Machine-learning estimates for possibly hypothetical materials (not simulated directly).

crystal  space group  system  functional  remark  result
Zn2Co4Zr  No. 136  -  ML-DFT-r2SCAN  -  G 47 GPa
Be2Ge2AsSb3  No. 5  V(Be) migration, ion charge: 2, path: the easiest  ML-r²SCAN on a learned potential's paths  -  E_mig 1.9 eV
(101) VHf10Sb5 surface  No. 97  -  ML-DFT-r2SCAN  -  surface energy per unit area 1.5 J m-2
CuP4Se3Cl  No. 14  -  ML-r²SCAN+rVV10  -  mh 2.5 m0
SnLaSbO6  No. 149  -  ML-DFT-HSE06  -  predicted VBM–CBM gap 5.1 eV
CdAg2SiSe2O2  No. 5  diffusion of interstitial silver, ion charge: 1, path: the easiest  ML-HSE06 on a learned potential's paths  -  E_mig 0.0 eV
InTm2Na3Se6  No. 12  Mn(In)  ML-DD-RSH-CAM  further charges may be stable; 4f levels left out  (−1/0) thermodynamic transition level above the valence band edge 0.7 eV
FeYN2  No. 152  -  ML-DFT-r2SCAN  -  enthalpy of formation -1.0 eV/atom
Li2HfGe2O7  P-1  Li vacancy, in the growth that favours it most  ML-r²SCAN with HSE06 band edges  further charges may be stable  defect formation energy at mid-gap 0.8 eV
amorphous iron-iridium-lanthanum-boron (39 at.% Fe, 32 at.% Ir, 4 at.% La and 25 at.% B)  -  -  ML-DFT-r2SCAN  a learned potential made the glass  mass per unit volume 11.8 g/cm³
TiN(100) contact to single-layer HfSe2  -  -  ML-r²SCAN+rVV10 with HSE06 band edges  this method failed a lab check  n-type Schottky barrier height 0.1 eV
BeTe(001)/MgEr interface  -  -  ML-DFT-r2SCAN  -  specific interfacial energy -0.8 J m-2